SiGe (Ge content 28.125%)/SiGe (Ge content 25%) heterojunction grown on Si(001) by ML-HSE06+SOC (remark: this method failed a lab check) -> electron barrier from the first layer into the second 0.0 eV
In₀.₁₈₇₅Al₀.₅₆₂₅Ga₀.₂₅Sb/InAlAs (In content 18.75%) heterojunction grown on InP(001) by ML-HSE06+SOC (remark: this method failed a lab check) -> electron barrier from the first layer into the second -0.1 eV
CdMgTe (Cd content 31.25%)/Hg₀.₃₇₅Mg₀.₆₂₅S₀.₄₃₇₅Te₀.₅₆₂₅ heterojunction grown on Zn₀.₃₁₂₅Mg₀.₆₈₇₅Te(110) by ML-HSE06+SOC (remark: this method failed a lab check) -> electron barrier from the first layer into the second -1.1 eV
In₀.₄₃₇₅Al₀.₅₆₂₅As₀.₃₇₅Sb₀.₆₂₅/AlSb heterojunction grown on In₀.₆₂₅Al₀.₃₇₅As(001) by ML-HSE06+SOC (remark: this method failed a lab check) -> electron barrier from the first layer into the second 0.0 eV
AlAsP (P content 75%)/AlAsP (P content 37.5%) heterojunction grown on InP(001) by ML-HSE06+SOC (remark: this method failed a lab check) -> electron barrier from the first layer into the second 0.1 eV
InAlAs (In content 50%)/Ge heterojunction grown on GaAs₀.₆₂₅Sb₀.₃₇₅(001) by ML-HSE06+SOC (remark: this method failed a lab check) -> electron barrier from the first layer into the second -0.3 eV
In0.5Ga0.5P/In0.25Ga0.75As on GaAs(001) by ML-HSE06+SOC (remark: this method failed a lab check) -> electron barrier from the first layer into the second -0.4 eV
GaSb/CdSSe (Se content 25%) heterojunction grown on InP(001) by ML-HSE06+SOC (remark: this method failed a lab check) -> electron barrier from the first layer into the second -0.8 eV
InGaP (In content 75%)/AlAsSb (Sb content 43.75%) heterojunction grown on GaAs(001) by ML-HSE06+SOC (remark: this method failed a lab check) -> electron barrier from the first layer into the second 0.1 eV
InGaAs (In content 12.5%)/GaAsSb (Sb content 56.25%) heterojunction grown on GaAs(001) by ML-HSE06+SOC (remark: this method failed a lab check) -> electron barrier from the first layer into the second 0.3 eV
In₀.₅₆₂₅Al₀.₂₅Ga₀.₁₈₇₅As/GaAs heterojunction grown on InP(001) by ML-HSE06+SOC (remark: this method failed a lab check) -> electron barrier from the first layer into the second 0.0 eV
In0.25Ga0.75As/Al0.125Ga0.875As on In0.6875Ga0.3125As(001) by ML-HSE06+SOC (remark: this method failed a lab check) -> electron barrier from the first layer into the second 0.2 eV
Si0.75Ge0.15625Sn0.09375/Al0.1875Ga0.8125P0.5Sb0.5 on In0.6875Al0.3125P(110) by ML-HSE06+SOC (remark: this method failed a lab check) -> electron barrier from the first layer into the second 0.6 eV
Al0.125Ga0.875P/Al0.5Ga0.5P on GaAs(001) by ML-HSE06+SOC (remark: this method failed a lab check) -> electron barrier from the first layer into the second -0.1 eV
SiGe (Ge content 37.5%)/SiGe (Ge content 9.375%) heterojunction grown on Sn(110) by ML-HSE06+SOC (remark: this method failed a lab check) -> electron barrier from the first layer into the second 0.0 eV
GeSn (Sn content 12.5%)/Si₀.₁₈₇₅Ge₀.₇₁₈₇₅Sn₀.₀₉₃₇₅ heterojunction grown on AlAs(110) by ML-HSE06+SOC (remark: this method failed a lab check) -> electron barrier from the first layer into the second 0.1 eV
GeSn (Sn content 12.5%)/GaAs heterojunction grown on Ge(110) by ML-HSE06+SOC (remark: this method failed a lab check) -> electron barrier from the first layer into the second 0.2 eV
SiGe (Ge content 18.75%)/SiGe (Ge content 6.25%) heterojunction grown on Si₀.₅Ge₀.₅(001) by ML-HSE06+SOC (remark: this method failed a lab check) -> electron barrier from the first layer into the second -0.1 eV
Sn/GaAsP (P content 6.25%) heterojunction grown on Ge(110) by ML-HSE06+SOC (remark: this method failed a lab check) -> electron barrier from the first layer into the second 0.2 eV
SiGe (Ge content 25%)/ZnMgSe (Zn content 56.25%) heterojunction grown on AlSb(001) by ML-HSE06+SOC (remark: this method failed a lab check) -> electron barrier from the first layer into the second 0.8 eV
InGaP (In content 31.25%)/In₀.₅Ga₀.₅As₀.₈₁₂₅P₀.₁₈₇₅ heterojunction grown on GaAs(001) by ML-HSE06+SOC (remark: this method failed a lab check) -> electron barrier from the first layer into the second -0.5 eV
In0.8125Ga0.1875As/Al0.25Ga0.75P0.0625Sb0.9375 on GaAs(110) by ML-HSE06+SOC (remark: this method failed a lab check) -> electron barrier from the first layer into the second 0.5 eV
InAlAs (In content 93.75%)/AlSb heterojunction grown on GaSb(001) by ML-HSE06+SOC (remark: this method failed a lab check) -> electron barrier from the first layer into the second 1.3 eV
CdTe/CdMgTe (Cd content 87.5%) heterojunction grown on MgSe₀.₃₁₂₅Te₀.₆₈₇₅(001) by ML-HSE06+SOC (remark: this method failed a lab check) -> electron barrier from the first layer into the second 0.1 eV